We used a machine-learned model to estimate what the named method would give for every value below; these are not calculations or measurements. Some random noise has been added.

We consider a vacant Se site paired with the La_Mo substitutional defect at nearest-neighbour distance in monolayer MoSe2 (remark: all defects neutral), for which the estimated HSE06 defect-defect binding energy is 2.4 eV.
With estimated HSE06, the pair dissociation energy (energy needed to split the neutral pair into isolated neutral defects) for bulk 2H-WSe2 containing Al at a site normally held by W and a vacant W site as nearest neighbours is 0.2 eV.
Within estimated r2SCAN+rVV10, the work of separation (relaxed, with the impurity staying on whichever surface gives the lower energy) for the AgMg(110)/Si-ended Ti3SiC2(0001) (312 MAX structure) boundary decorated with H impurities at 7.8e14 cm⁻² (remark: this method has passed no lab check, and failed one on pairs that react) comes to 1.3 J/m².
Estimated dopant segregation energy (positive if the dopant prefers the semiconductor interior to every interface site) for one N atom in an interstitial position at the interface between amorphous ScTaO4 and Si(001) (remark: an idealized interface; a learned potential made the glass) (estimated r2SCAN): -1.4 eV.
